- W7GeSi4 (P4/nmm), (001) surface: ML-r2SCAN specific surface energy 1.64 J/m2
- MnCuF5 (Immm): ML-r2SCAN average electron effective mass 1.65 m₀
- Cu2ZnSiTe3S (Cm), Cr on the Cu site: ML-HSE06 (remark: further charges may be stable) ε(+1/0) − Ev 0.29 eV
- Ca3GeO (Pm-3m), Al on the Ge site, optimal growth conditions for forming the defect: ML-r²SCAN with HSE06 band edges (remark: further charges may be stable) ΔHf (EF = E_VBM + Eg/2) 0.33 eV
- single-layer PdSe2 in contact with Sb(01-12): ML-r²SCAN+rVV10 Wad (unrelaxed) 0.36 J/m2
- BaMoF6 (P-1): ML-HSE06 estimated E_gap 2.26 eV
- Ba2Li10YTa3O16 (P21/c): ML-HSE06 optical dielectric constant 3.47
- GaPO4 (Pnma): ML-r2SCAN optical dielectric constant 3.01
- Pb31S69 glass: ML-r²SCAN+rVV10 (remark: a learned potential made the glass) formation energy per atom (E_form) -0.21 eV atom⁻¹
- W24AsO47 (P1): ML-r2SCAN formation energy per atom -1.96 eV atom⁻¹
- AlRh7 (Fm-3m), (110) surface: ML-RPBE RPBE adsorption energy of N -0.25 eV
- Ba4MgCdIr2O12 (P2_1/m): ML-r2SCAN incompressibility 118 GPa
- LiBr(100)/YOF(0001) heterostructure: ML-r²SCAN+rVV10 with HSE06 band edges band offset VBM(LiBr) − VBM(YOF) 1.08 eV
- Ru (P6_3/mmc), magnesium dissolved at low concentration: ML-r2SCAN solution energy referenced to the solute's elemental chemical potential 0.97 eV
- InP–In0.9375Al0.0625As0.6875P0.3125 heterointerface (substrate: GaAs(001)): ML-HSE06 with spin–orbit coupling (remark: this method failed a lab check) band offset VBM(InP) − VBM(In0.9375Al0.0625As0.6875P0.3125) -0.42 eV
- CoAl2O4 (Pnma): ML-B3LYP optical dielectric constant 3.45